compound, space group, case, method, remark, result
Ir3TbB, Pm-3m, -, ML-r²SCAN, without LO-TO splitting, highest zone-center phonon frequency 547 cm-1
SrCN2(01-12) (R-3m) on Ba2CaWO6(110) (I4/m), -, -, ML-r2SCAN+rVV10 with HSE06 band edges, -, valence offset (film less substrate) 1.19 eV
ZnPt4Fe5(0 0 1) surface, P4/m, -, ML-r²SCAN, -, work function 4.29 eV
MnNi7Si8, P-1, "Ni and Mn on each other's sites, charge: 0", ML-r²SCAN, -, energy to exchange two nearby atoms 0.14 eV
Cs3NiO5N, P-1, -, ML-HSE06, -, predicted band gap 2.93 eV
ScAsS3, P2_1/m, -, ML-r²SCAN, -, formation energy -1.14 eV/atom
Sr(001)–MgTiO3(10−14) interface, -, -, ML-r2SCAN+rVV10 with HSE06 band edges, -, electron barrier 0.55 eV
crystalline HfNbN2/SiO2 gate stack, -, -, ML-r²SCAN, a learned potential made the glass, unrelaxed work of separation 0.48 J/m²
Al3In2O6N, P2_12_12_1, -, ML-r²SCAN, -, bulk modulus 187 GPa
TiSi2(010) (Cmcm)/Ba2TiSi2O8(100) (P4bm) stack, -, -, ML-r2SCAN+rVV10 with HSE06 band edges, this method failed a lab check, electron barrier 1.15 eV
InSbS3(001) (Pnma)/In2Ge2O7(110) (C2/m) interface, -, -, ML-r2SCAN+rVV10, this method failed a lab check, work of separation 0.46 J/m²
Co2ThCaC2, P-4m2, -, ML-r²SCAN, -, bulk modulus 116 GPa
ZrYAsS, P4/nmm, "neutral point defect Vac_Y, under yttrium-rich conditions", ML-r²SCAN, -, formation energy 2.25 eV
"HfO2(100) (Pca2_1) on Ga2O3(10-11) (R-3c), fit 2", -, -, ML-r2SCAN+rVV10 with HSE06 band edges, -, valence offset (film less substrate) 0.25 eV
Pm(0001) (P6_3/mmc)/Mg4Ta2O9(0001) (P-3c1) interface, -, -, ML-r2SCAN+rVV10, this method failed a lab check, work of separation 1.63 J/m²
melt-quenched amorphous ZnO-TeO2 (molar ratio 77:23), -, -, ML-r²SCAN, a learned potential made the glass, static dielectric constant 14.5